# Learned estimates of DFT results for possibly hypothetical materials (not simulated directly)

1. NiZrNb2O8 (P-1), Ni vacancy, in the growth that favours it most: ML-r²SCAN with HSE06 band edges (remark: further charges may be stable) formation energy (E_F = E_g/2) 1.46 eV
2. CsPd2S3 (cesium palladium sulfide) (R-3m, rhombohedral), H_{i}: an ML model of the study of a defect (r²SCAN+rVV10, against HSE06's band edges) (remark: further charges may be stable) ΔH_f of the defect at E_F = E_VBM + E_g/2 in its most favorable growth limit 1.24 eV
3. AgCuCdSiSe4 (I-4), P on Si's site, in the growth that favours it most: ML-r²SCAN with HSE06 band edges (remark: further charges may be stable) formation energy (E_F = E_g/2) 1.14 eV
4. SrTi4O9 (strontium titanium oxide) (Pmmn, orthorhombic), Sr_{i}, growth conditions giving the lowest defect formation energy: ML-r²SCAN with HSE06 band edges (remark: further charges may be stable) formation energy (E_F = E_g/2) -1.09 eV
5. Y6Sb3As2Se4O24 (P-1, triclinic), As_{Se}, growth conditions giving the lowest defect formation energy: ML-r²SCAN with HSE06 band edges (remark: further charges may be stable) formation energy (E_F = E_g/2) 0.66 eV
6. Zn3TeS2 (Cc, monoclinic), Te_{i}, growth conditions giving the lowest defect formation energy: ML-r²SCAN with HSE06 band edges (remark: further charges may be stable) formation energy (E_F = E_g/2) 3.44 eV
7. Ba2Se2S6 (P21/c), Cl on S's site, in the growth that favours it most: ML-r²SCAN with HSE06 band edges (remark: further charges may be stable) formation energy (E_F = E_g/2) 1.17 eV
8. Na3LiHf2S6 (sodium lithium hafnium sulfide) (C2/m, monoclinic), Nb_{Hf}: an ML model of the study of a defect (r²SCAN, against HSE06's band edges) (remark: further charges may be stable) ΔH_f of the defect at E_F = E_VBM + E_g/2 in its most favorable growth limit 0.36 eV
9. LaGd3Ti2O9 (Cmcm), interstitial H, in the growth that favours it most: ML-r²SCAN with HSE06 band edges (remark: further charges may be stable) formation energy (E_F = E_g/2) 1.07 eV
10. In2HfI6 (indium hafnium iodide) (P21/c, monoclinic), Te_{I}: an ML model of the study of a defect (r²SCAN+rVV10, against HSE06's band edges, with one trapped carrier's self-interaction removed) (remark: further charges may be stable) ΔH_f of the defect at E_F = E_VBM + E_g/2 in its most favorable growth limit 0.45 eV
11. Mg3HgSe4 (Pmn21), Ce on Hg's site, in the growth that favours it most: ML-r²SCAN with HSE06 band edges (remark: further charges may be stable) formation energy (E_F = E_g/2) 1.30 eV
12. copper cadmium germanium selenide (Cu2CdGeSe4) (I-42m, tetragonal), Mg_{Ge}, growth conditions giving the lowest defect formation energy: ML-r²SCAN with HSE06 band edges (remark: further charges may be stable) formation energy (E_F = E_g/2) 1.63 eV
13. ZnIn2SiP4 (I-42m), Ge on P's site, in the growth that favours it most: ML-r²SCAN+rVV10 with HSE06 band edges (remark: further charges may be stable) formation energy (E_F = E_g/2) 0.81 eV
14. ThPI (R-3m, rhombohedral), Se_{I}: an ML model of the study of a defect (r²SCAN+rVV10, against HSE06's band edges) (remark: further charges may be stable) ΔH_f of the defect at E_F = E_VBM + E_g/2 in its most favorable growth limit 0.71 eV
15. tungsten disulfide (WS2) (P63/mmc, hexagonal), Mo_{W}, growth conditions giving the lowest defect formation energy: ML-r²SCAN+rVV10 with HSE06 band edges (remark: further charges may be stable) formation energy (E_F = E_g/2) -0.07 eV
16. La3CuGeS7 (P63, hexagonal), V_{Cu}, growth conditions giving the lowest defect formation energy: ML-r²SCAN with HSE06 band edges (remark: further charges may be stable) formation energy (E_F = E_g/2) 0.02 eV